formula  symmetry  system  functional  remark  result
rhombohedral Ge7 Sn1 Te8  R3m, rhombohedral  Sb atom occupying a Sn lattice site  ML-r²SCAN+rVV10 with HSE06 band edges  further charges may be stable  transition level ε(+/0) measured from the VBM 0.5 eV
monoclinic Er1 La12 Re2 Zn3  C2/c, monoclinic  -  ML-r²SCAN  -  ω_p 1.7 eV